La4Sm11In9 has an ML-estimated Poissons ratio of 0.31.

Na2Sn2Cd0.06Hg2.94S8 has an ML-estimated band gap of 2.68 eV.

Ba0.9Eu0.1SnO3 has an ML-estimated band gap of 3.72 eV.

Eu0.95Zn2Si0.05P1.95 has an ML-estimated electron affinity of 4.08 eV.

TlIF2 has an ML-estimated formation enthalpy per atom of -1.48 eV/atom.

Pna21 Li0.97Ag0.03InSe2 has an ML-estimated band gap of 2.63 eV.

Ti0.54Ta0.176Zr0.044V0.24B has an ML-estimated Young's modulus of 445 GPa.

InV0.92Se2P0.08O8 has an ML-estimated compression modulus of 46 GPa.